Note: every value here is a machine-learned estimate of the named method's result; none was calculated or measured. Some random noise has been added.

Our ML-r2SCAN+rVV10 estimate of the work of separation for a layer of Tl(0001) on a substrate of anti-rutile-type Ti2N(110) with 1.3e15 atoms/cm² of Si sandwiched between them (remark: this method has passed no lab check, and failed one on pairs that react) is 1.3 J/m².
When Li(110) in contact with TaN-ended Ta2N(-12-11) (ε-Fe2N structure) across an interface containing 3.9 atoms/nm² of O (remark: this method has passed no lab check, and failed one on pairs that react) is treated with ML-r2SCAN+rVV10, the relaxed separation energy per unit area is 2.2 J/m2.
The interfacial work of separation obtained with ML-r2SCAN for an interface holding N impurities at 4.3e14 cm⁻² between CuZn(110) and TaSi2(11-21) (C40 structure) (remark: not checked against measurements) is 1.5 J/m2.
When a film of CuZn(110) on C40-type TaSi2(11-21) with 0.55 ML of H at the interface (remark: this method has passed no lab check, and failed one on pairs that react) is treated with ML-r2SCAN+rVV10, the relaxed work of adhesion is 1.7 J/m².
The value we adopt for the ML-r2SCAN relaxed separation work (lower of the values for leaving the impurity on the film or on the substrate) of Hf-ended HfB2(0001) (aluminium diboride structure) covered first with 6.4e14 Cl atoms per square centimetre and then with Ca(001) (remark: not checked against measurements) is 1.35 J/m2.
With the ML-r2SCAN+rVV10 functional, the relaxed separation energy per unit area for the Ni(111)/MgGa2O4(001) (spinel structure) interface after the addition of a sheet density of 1.4e15 B atoms per cm² (remark: this method failed a lab check: a work of adhesion's change between two substrates) works out to 1.6 J/m².
